Estimates, from a fitted model

Columns: ML-estimated modulus of elasticity [GPa]; ML-estimated thermal conductivity λ [W m⁻¹ K⁻¹]; ML-estimated average atomic volume [Å³]; ML-estimated enthalpy of formation from the elements [eV atom⁻¹]
Ba0.92Ni4Sb5.43Sn6.57 = 111 17 23.1 -0.32
Cs2TeC2 = 20.6 1.4 33.5 -0.30
TaC0.245N0.735 = 486 50 10.65 -1.07
Fe3.62Ge0.38N0.95 = 188 6.8 10.79 -0.10
Mn2GaC = 200 16 11.54 -0.15
Dy0.2Sc0.8 (Im-3m) = 71 12 26.3 -0.09
Ti0.84Ta0.16C = 481 37 10.53 -0.95
Zr0.5V0.5C (Fm-3m) = 428 22 11.08 -0.76